Surrogate-model predictions

Compound; Functional; Remark; Work of separation [J/m²]
orthorhombic Pd₃S(111)/cubic TmIn₃(100) interface; ML-r2SCAN+rVV10; -; 3.13
cubic Li₃Sb(100)/cubic Ca₄Al₆O₁₃(100) interface; ML-r2SCAN+rVV10; -; 1.34
cubic CdTe(110)/orthorhombic Ca₃AsN(100) interface; ML-r2SCAN+rVV10; -; 1.18
orthorhombic HfSi₂(010)/cubic SrTe(100) interface; ML-r2SCAN+rVV10; this method failed a lab check: work of separation; 0.67
hexagonal Nb₂AlC(0001)/orthorhombic NiSi(011) interface; ML-r2SCAN+rVV10; -; 4.83
hexagonal Ti₂GaC(0001)/cubic SiGe(110) interface; ML-r2SCAN+rVV10; this method failed a lab check: work of separation; 3.95
InSe(0001) [P6₃/mmc]/hexagonal TlInS₂(0001) interface; ML-r2SCAN+rVV10; -; 0.24
orthorhombic BaI₂(101)/TiO₂(101) [I4₁/amd] interface; ML-r2SCAN+rVV10; -; 0.51